formula; theory; remark; density [g/cm³]
a-In0.65Si0.24Ga0.11Ox; ML-r2SCAN+rVV10; a learned potential made the glass; 5.64
Ga–Ta–B metallic glass (68 at.% Ga, 24 at.% Ta and 8 at.% B); ML-r2SCAN meta-GGA; a learned potential made the glass; 9.30
Y–B–P metallic glass (73 at.% Y, 21 at.% B and 6 at.% P); ML-r2SCAN meta-GGA; a learned potential made the glass; 4.39
Ta–Ti–Si metallic glass (74 at.% Ta, 18 at.% Ti and 8 at.% Si); ML-r2SCAN meta-GGA; a learned potential made the glass; 13.65